Q: What does ML-HSE give for KIn5Se8 (C2/m)?
A: The predicted electronic band gap is 1.43 eV.

Q: What does ML-r²SCAN give for the Ag-Sn-In compound Ag3Sn4In2 (C2/m)?
A: The enthalpy of formation is 0.09 eV per atom.

Task: estimate the ML-GGA-PBEsol result for PZnGa (P63mc).
Answer: ρ(300 K) 33.4 μΩ-cm

Task: estimate the ML-r2SCAN+rVV10 result for the (10-11) surface of Sr-Mg-Sn compound Sr5Mg4Sn6 (R-3).
Answer: vacuum work function 3.24 eV

Task: estimate the ML-r2SCAN+rVV10 with HSE06 band edges result for the tetragonal PbTiO3(100)/α-CdP2(100) heterointerface.
Answer: ΔEv (PbTiO3 relative to CdP2) -1.30 eV

Task: estimate the ML-r2SCAN+D3 result for amorphous S16Ge5Ga79 (remark: a learned potential made the glass).
Answer: predicted band gap excluding tail states 1.71 eV

Task: estimate the ML-r2SCAN+rVV10 result for Fe(110) on LiTaO3(11−20) (lithium niobate structure) (remark: this method failed a lab check).
Answer: work of separation W_sep 1.90 J m⁻²

Task: estimate the ML-r²SCAN result for Na2CaMgAl2N4 (Pc).
Answer: enthalpy of formation -0.98 eV per atom

Task: estimate the ML-r2SCAN+rVV10 result for TiSi3B3O3 (C2/m).
Answer: predicted electronic band gap 0.00 eV

Q: What does ML-r²SCAN give for the (10-10) surface of Mg6Sn5B2 (P-62m)?
A: The γ_surf is 0.59 J m⁻².

Task: estimate the ML-r2SCAN+rVV10 with HSE06 band edges result for the rhombohedral RbLuO2(10-11)/fluorite CaF2(110) heterointerface.
Answer: ΔEv (RbLuO2 relative to CaF2) 3.21 eV

Q: What does an ML model of a dielectric-dependent hybrid + SOC give for the YInO3/SrTiO3 heterojunction (substrate: KTaO3(001)) (remark: this method failed a lab check)?
A: The ΔEv (YInO3 relative to SrTiO3) is -0.20 eV.